Estimates, from a fitted model

Columns: ML-estimated atomic volume [Å³]; ML-estimated bulk modulus B [GPa]; ML-estimated melting temperature [K]; ML-estimated thermal conductivity [W/(m K)]; ML-estimated Debye temperature [K]
Eu0.96Fe4Sb11.88Co0.06: 22.5 88 1159 1.7 283
Cs8NaC4H8F: 25.2 12.9 612 0.65 146
RbK3SnO4: 20.7 36.2 1133 1.2 253
Dy2Nb3Si4: 17.77 140 2331 12 427
BClS: 22.9 9.5 437 4.5 198
BaO4Rh2: 13.72 125 1730 4.5 306
FeKO10RbSi4: 15.05 59 1356 1.9 413
K0.3Na0.7InSe2: 26.5 30.4 1080 1.2 201